Compound; Theory; Remark; DC dielectric constant
amorphous Ni44Ti44Ta12 oxide; ML-r2SCAN; a learned potential made the glass; 21.5
amorphous Ba0.61Si0.27Al0.12Ox; ML-r2SCAN; a learned potential made the glass; 13.0
amorphous Ge–Sb–Se (8 at.% Ge, 6 at.% Sb and 86 at.% Se); ML-r2SCAN; a learned potential made the glass; 9.8
amorphous BSiYOx (B:Si:Y = 76:13:11); ML-r2SCAN; a learned potential made the glass; 5.11
amorphous Sn–Ge–Te–Se (18 at.% Sn, 15 at.% Ge, 31 at.% Te and 36 at.% Se); ML-r2SCAN; a learned potential made the glass; 24.2
amorphous Si56S36Te8; ML-r2SCAN; a learned potential made the glass; 8.5
amorphous Sc-Ta-O-N (cation ratio Sc:Ta = 60:40, N/(N+O) = 0.1); ML-r2SCAN; a learned potential made the glass; 21.9
amorphous Fe65Ni24Si6Zr5 oxide; ML-r2SCAN; a learned potential made the glass; 13.9